Estimates for ideal, clean interfaces

Q: What does surrogate r2SCAN+rVV10 give for tetragonal NiSi3P4 (100) covered by monoclinic As2Te3 (100)?
A: The work of separation is 0.5 J/m².

Task: estimate the surrogate r2SCAN+rVV10 result for orthorhombic ZrO2 (100) covered by cubic LaPb3 (100) (remark: this method failed a lab check: work of separation).
Answer: work of separation 1.31 J/m²

Task: estimate the surrogate r2SCAN+rVV10 result for cubic CaF2 (111) covered by orthorhombic Cr3C2 (001) (remark: this method failed a lab check: work of separation).
Answer: work of separation 0.62 J/m²

Task: estimate the surrogate r2SCAN+rVV10 result for monoclinic Gd3BiO3 (100) covered by rhombohedral Pd20Te7 (01-12) (remark: this method failed a lab check: work of separation).
Answer: work of separation 1.65 J/m²

Q: What does surrogate r2SCAN+rVV10 give for cubic YAg (100) covered by orthorhombic TiGe2 (111)?
A: The work of separation is 2.96 J/m².

Task: estimate the surrogate r2SCAN+rVV10 result for trigonal Mg4Nb2O9 (0001) covered by cubic ScS (100) (remark: this method failed a lab check: work of separation).
Answer: work of separation 0.68 J/m²

Task: estimate the surrogate r2SCAN+rVV10 result for orthorhombic Bi2O2S (011) covered by tetragonal Sn (100) (remark: this method failed a lab check: work of separation).
Answer: work of separation 0.56 J/m²

Task: estimate the surrogate r2SCAN+rVV10 result for tetragonal Ba2Nb5O9 (001) covered by tetragonal Pa (101).
Answer: work of separation 2.71 J/m²

Q: What does surrogate r2SCAN+rVV10 give for hexagonal WC (10-10) covered by hexagonal ScTe (10-11)?
A: The work of separation is 2.55 J/m².

Task: estimate the surrogate r2SCAN+rVV10 result for orthorhombic BaMgF4 (010) covered by cubic InP (100).
Answer: work of separation 0.48 J/m²

Task: estimate the surrogate r2SCAN+rVV10 result for hexagonal Ti (10-11) covered by tetragonal Zr2Ni (101).
Answer: work of separation 3.78 J/m²

Q: What does surrogate r2SCAN+rVV10 give for cubic Cu3NbS4 (110) covered by cubic TmAu (100) (remark: this method failed a lab check: work of separation)?
A: The work of separation is 2.01 J/m².

Q: What does surrogate r2SCAN+rVV10 give for orthorhombic InS (100) covered by hexagonal VB2 (10-11) (remark: this method failed a lab check: work of separation)?
A: The work of separation is 0.98 J/m².

Q: What does surrogate r2SCAN+rVV10 give for tetragonal Ba2Nb5O9 (001) covered by hexagonal PtSn (10-10)?
A: The work of separation is 1.3 J/m².

Q: What does surrogate r2SCAN+rVV10 give for rhombohedral LaCuO3 (11-20) covered by tetragonal TiAl3 (112)?
A: The work of separation is 4.6 J/m².

Task: estimate the surrogate r2SCAN+rVV10 result for P21/c Co2Al9(101) on P63/mmc MoTe2(0001) (remark: this method failed a lab check: work of separation).
Answer: work of separation 0.96 J/m²

Task: estimate the surrogate r2SCAN+rVV10 result for I4/mmm NbGa3(101) on Fd-3m LiGa(110).
Answer: work of separation 2.11 J/m²

Q: What does surrogate r2SCAN+rVV10 give for cubic Co2FeAl (110) covered by tetragonal Pt2Si (112)?
A: The work of separation is 4.33 J/m².

Task: estimate the surrogate r2SCAN+rVV10 result for cubic CdS (110) covered by orthorhombic SrZrO3 (001).
Answer: work of separation 1.18 J/m²

Task: estimate the surrogate r2SCAN+rVV10 result for Rh (111)/MgF2 (110) (rutile structure) (remark: this method failed a lab check: a work of adhesion's change between two substrates).
Answer: work of separation 0.6 J/m²

Q: What does surrogate r2SCAN+rVV10 give for orthorhombic NiSi (111) covered by cubic InTe (111)?
A: The work of separation is 1.71 J/m².

Q: What does surrogate r2SCAN+rVV10 give for cubic ScPt3 (100) covered by hexagonal Ru (0001)?
A: The work of separation is 4.33 J/m².

Task: estimate the surrogate r2SCAN+rVV10 result for Pnma Cr3C(011) on P63/mmc Co(10-10).
Answer: work of separation 5.07 J/m²

Q: What does surrogate r2SCAN+rVV10 give for Os (0001)/ZrO2 (001) (tetragonal zirconia structure) (remark: this method failed a lab check: a work of adhesion's change between two substrates)?
A: The work of separation is 1.59 J/m².

Q: What does surrogate r2SCAN+rVV10 give for hexagonal Ti (0001) covered by tetragonal MoSi2 (001)?
A: The work of separation is 4.57 J/m².

Task: estimate the surrogate r2SCAN+rVV10 result for C2/m CuAl(10-1) on Fd-3m PrPt2(100).
Answer: work of separation 3.23 J/m²

Q: What does surrogate r2SCAN+rVV10 give for tetragonal Mo5Ge3 (110) covered by hexagonal Sc5Si3 (10-10)?
A: The work of separation is 3.26 J/m².

Task: estimate the surrogate r2SCAN+rVV10 result for monoclinic Ga4GeO8 (001) covered by cubic InP (110).
Answer: work of separation 0.64 J/m²

Task: estimate the surrogate r2SCAN+rVV10 result for orthorhombic Al4CO4 (110) covered by cubic Au (111) (remark: this method failed a lab check: work of separation).
Answer: work of separation 0.77 J/m²

Q: What does surrogate r2SCAN+rVV10 give for cubic InSb (111)A covered by hexagonal Os (0001) (remark: this method failed a lab check: work of separation)?
A: The work of separation is 2.39 J/m².

Q: What does surrogate r2SCAN+rVV10 give for Rh (001)/Ti-terminated CaTiO3 (010) (orthorhombic perovskite structure) (remark: this method failed a lab check: a work of adhesion's change between two substrates)?
A: The work of separation is 1.92 J/m².

Task: estimate the surrogate r2SCAN+rVV10 result for P63/mmc Ti(10-11) on 4H SiC(0001)B (remark: this method failed a lab check: work of separation).
Answer: work of separation 6.01 J/m²